AlInSiAg2BiTe7 [I-4] / ML-DFT (r2SCAN) / hole polaron mass: 1.08 m_e